Estimates, from a fitted model

Columns: ML-estimated bulk modulus B [GPa]; ML-estimated thermal conductivity [W/(m K)]; ML-estimated Debye characteristic temperature [K]; ML-estimated atomic volume [Å³/atom]; ML-estimated Young's modulus [GPa]
Cr₂MgSe₄ is 74, 3.29, 266, 22, 71
Ga₂CoPO₄F₄ is 80, 2.49, 431, 12.1, 100
Cu2W3O8 is 180, 3.62, 380, 11.3, 176
Be₄C₂O₇(OH)₂ is 44, 4.31, 604, 9.2, 93
Lu₂Pt₂S₇ is 74, 7.7, 236, 19.9, 84
ZnLa₂O₄ is 120, 2.71, 381, 15.0, 145
Ga₂Sn₂O₇ is 200, 6.9, 519, 11.2, 236
LaSb3H6O12 is 67, 2.06, 385, 10.7, 91
CeIrAs is 110, 2.04, 232, 20, 127
HgSe₀.₇₁S₀.₂₉ is 57, 0.71, 150, 27, 40.5
Si₀.₈Al₀.₂O₁.₉₇₂H₀.₀₁₆ is 70, 4.41, 581, 13.8, 100
V₄Fe₃P is 210, 10.2, 525, 12.0, 270
Al(BrO3)3 is 26, 2.34, 287, 14.5, 46.6
Ti₀.₇₅Si₀.₂₅O₂ is 180, 4.08, 650, 11.1, 198
Mn₂SiBr₈ is 14, 0.76, 135, 31, 16.8
LiAl₀.₇₉Fe₀.₂₁Si₂O₆ is 130, 5.4, 727, 10.4, 179
MnCr₂As is 100, 6.9, 365, 13.2, 152
Mg₀.₁Zn₀.₉GeP₂ is 78, 18.3, 425, 20, 122
InTiO₃ is 100, 5.7, 389, 14.0, 121
Ca₀.₆Mg₀.₉₈₇Cu₀.₀₁Mn₀.₀₀₂C₂O₆.₄₀₁ is 90, 4.82, 545, 10.8, 100
CeIn₅Cu [P4/mmm, No. 123] is 65, 29.7, 216, 24, 86
Ba1.04Te0.8Se0.2 is 34, 2.99, 176, 41, 48.0
CePSe is 74, 1.88, 277, 24, 99
Nb₂O₂(S₂O₅)(SO₃)₂ is 20, 2.90, 286, 14.6, 42.3